Rough figures, taken from calculations and perturbed at random.

Estimated association energy (neutral defects, > 0 is attractive) for In on Ga's site next to O on N's site in wurtzite GaN (P63mc) (approximate HSE06): about 0.2 eV.
Within the approximate HSE06 approximation, the association energy (neutral defects, > 0 is attractive) for the O_N-H_i complex in wurtzite AlN (P6_3mc, hexagonal) takes the value about 4.08 eV.
Note that the approximate HSE06 association energy (neutral defects, > 0 is attractive) for the C_O-N_O complex in m-HfO2 (remark: a level of C_O–N_O may be missing) is 3.1 eV.
What does approximate HSE06 give for the association energy (neutral defects, > 0 is attractive) of the In_Ge-Sb_Ge complex in diamond-cubic Ge? 1.2 eV.
For the association energy (neutral defects, > 0 is attractive) of the N_P-Zn_Ga complex in zinc blende GaP, approximate HSE06 yields about 0.38 eV.
Q: What is the approximate HSE06 association energy (neutral defects, > 0 is attractive) for the B_Si-La_Hf complex in zircon-type HfSiO4? A: about 1.3 eV.
Note that the approximate HSE06 association energy (neutral defects, > 0 is attractive) for Sn on In's site next to interstitial H in bixbyite In2O3 (Ia-3) is about -0.31 eV.
In the case of the In_Si-Cu_i complex in diamond cubic Si (Fd-3m, cubic), the association energy (neutral defects, > 0 is attractive) from approximate HSE06 is 1.5 eV.
